# Properties predicted by machine learning for known or invented materials (not simulated directly)

ML-r2SCAN+rVV10 run on Cu (001)/fluorite-type CaF2 (110) (remark: this method failed a lab check) finished: equilibrium wetting angle θeq = 137 degrees
ML-r2SCAN+rVV10 run on CuAu (101)/Ga2O3 (0001) (corundum type) (remark: this method failed a lab check) finished: equilibrium wetting angle θeq = 100 degrees
ML-r2SCAN+rVV10 run on Ag (111)/orthorhombic perovskite-type CaTiO3 (100) (remark: this method failed a lab check) finished: equilibrium wetting angle θeq = 115 degrees
ML-r2SCAN+rVV10 run on CuZn (110)/ζ-Fe2N-type Mo2C (111) (remark: this method failed a lab check) finished: equilibrium wetting angle θeq = 35 degrees
ML-r2SCAN+rVV10 run on K (110)/Zr-ended 211 MAX-type Zr2SnC (0001) (remark: this method failed a lab check) finished: equilibrium wetting angle θeq = 0 degrees
ML-r2SCAN+rVV10 run on Cu3Au (111)/ruthenium diboride-type OsB2 (110) (remark: this method failed a lab check) finished: equilibrium wetting angle θeq = 19 degrees
ML-r2SCAN+rVV10 run on TiAl (101)/ζ-Fe2N-type W2C (111) (remark: this method failed a lab check) finished: equilibrium wetting angle θeq = 35 degrees
ML-r2SCAN+rVV10 run on Be (0001)/fluorite-type SrF2 (110) (remark: this method failed a lab check) finished: equilibrium wetting angle θeq = 139 degrees